Calculated results with some random noise added

- α-Al2O3, F in place of one O atom next to Hf on the Al site: approximate HSE06 (remark: some electrons of F_O–Hf_Al(-3) may be the host's own; some electrons of Hf_Al(-2) may be the host's own) energy lowering upon pairing, F_O(-1) + Hf_Al(-2) → F_O–Hf_Al(-3) 2.46 eV
- monoclinic HfO2, nearest-neighbour pair of a single Ca atom replacing Hf and a single Ca atom replacing Hf: approximate HSE06 (remark: the host may rearrange around Ca_Hf–Ca_Hf(-2)) ε(-2/-4) − E_V 2 eV
- diamond cubic Si, interstitial O atom next to substitutional S on the Si site: approximate HSE06 binding energy in the neutral charge state 0.66 eV
- 4H-SiC, Al substituting for Si paired with an O_i interstitial: approximate HSE06 0/-1 ionization level above the VBM 1.6 eV
- wurtzite GaN, Li_Ga-Sc_Ga complex: approximate HSE06 binding energy for Li_Ga(-2) + Sc_Ga(0) → Li_Ga–Sc_Ga(-2) 0.06 eV
- monoclinic ZrO2 [P21/c], nearest-neighbor pair of a F_i interstitial and Nb at a Zr site: approximate HSE06 (remark: Nb_Zr–F_i can rearrange into a lower defect; F_i can rearrange into a lower defect) defect-pair binding energy for Nb_Zr(+1) + F_i(-1) → Nb_Zr–F_i(0) 0.29 eV